Approximate values from a learned model for materials that may not exist (not simulated directly).

| Formula | Space group | System | Functional | Remark | Result |
|---|---|---|---|---|---|
| NbZnAlOx glass (Nb:Zn:Al = 50:26:24) | - | - | ML-r²SCAN | a learned potential made the glass | static dielectric constant ε_0 17 |
| BaCa₂CdO₄ | R-3m, #166 | - | ML-HSE06 | - | estimated VBM–CBM gap 3.7 eV |
| Co₃PtAl₄ | P4/mmm, #123 | - | ML-r²SCAN | - | ω_p 4.4 eV |
| NiSiS3 | C2/m | (401) surface | ML-r2SCAN+rVV10 | - | E_surf 0.2 J m⁻² |
| PtZn on Si(001), with segregated Sb | - | - | ML-r²SCAN | - | interfacial energy 0.4 J m⁻² |
| Pt3InBi5 | C2/m | (20-1) surface | ML-r²SCAN | - | workfunction 4.1 eV |
| amorphous SiO2/HfO2 with an oxide layer of 50% In and 50% Sn, at 3.6×10¹⁴ cations/cm² | - | - | ML-r²SCAN | a learned potential made the glass; this method failed a lab check; the HfO2 is largely crystalline | V_t shift -0.08 V |
| CdGeTe₂ | Pnma, #62 | - | ML-r2SCAN+rVV10 | - | K_0 25 GPa |
| TiNbRu₂ | Fm-3m, #225 | - | ML-r2SCAN+rVV10 | - | shear modulus 83 GPa |
| SrTi(PO₄)₂ | C2/c, #15 | - | ML-r²SCAN | - | static dielectric constant κ 12 |
| As₂S₆O₂₁ | P-1, #2 | V_O | ML-HSE06 | further charges may be stable | charge-state transition level (0/−1) referenced to the VBM 3.9 eV |
| Ni₂CoSe₄ | Cm, #8 | - | ML-r²SCAN | - | estimated VBM–CBM gap 0.0 eV |